# Properties predicted by machine learning for materials that may not exist (not calculations)

InP(100)/NbB interface; ML-r²SCAN; interface energy 1.1 J m⁻²
Ga₂AsSb(001)/WNi₄ interface; ML-r²SCAN; interface energy 0.6 J m⁻²
AlN(0001)/MoB interface; ML-r²SCAN; interface energy 3.0 J m⁻²
Hf2Pd on GaAs(001); ML-r²SCAN; interface energy 0.3 J m⁻²
HfGe on O-terminated diamond(001); ML-r²SCAN; interface energy -4.6 J m⁻²
c-BN(110)/TiSb₂ interface; ML-r²SCAN; interface energy 3.3 J m⁻²
CaAu5 on GaN(10-10); ML-r²SCAN; interface energy 0.6 J m⁻²
PtGe2 on AlN(000-1); ML-r²SCAN; interface energy 1.8 J m⁻²
Si(110)/RhPb interface; ML-r²SCAN; interface energy -0.7 J m⁻²
GaN(101̄0)/OsO₂ interface; ML-r²SCAN; interface energy 0.2 J m⁻²
Si(111)/HfRu interface, with La segregation; ML-r²SCAN; interface energy 0.5 J m⁻²
Zr3Ga2 on AlGaN2(000-1); ML-r²SCAN; interface energy -0.3 J m⁻²
ScSb on Ga2AsP(001); ML-r²SCAN; interface energy 0.4 J m⁻²
H-terminated diamond(100)/Sc₃RuC₄ interface; ML-r²SCAN; interface energy 1.7 J m⁻²
ErAu2 on SiGe(001); ML-r²SCAN; interface energy 0.6 J m⁻²
β-Ga₂O₃(100)/LaGe interface; ML-r²SCAN; interface energy -3.5 J m⁻²
MgRh on ZnO(000-1); ML-r²SCAN; interface energy -0.3 J m⁻²
HfGe2 on AlGaN2(000-1); ML-r²SCAN; interface energy 0.5 J m⁻²
3C-SiC(110)/PtSn₄ interface; ML-r²SCAN; interface energy 2.0 J m⁻²
GaN(101̄0)/NiAs interface; ML-r²SCAN; interface energy 1.6 J m⁻²
AlN(0001̄)/La₅Si₃ interface; ML-r²SCAN; interface energy 1.4 J m⁻²
CdSe(0001̄)/MgPd interface; ML-r²SCAN; interface energy 0.2 J m⁻²
NiGe on BP(001); ML-r²SCAN; interface energy 1.2 J m⁻²
ZnO(0001̄)/CuAl interface; ML-r²SCAN; interface energy -2.8 J m⁻²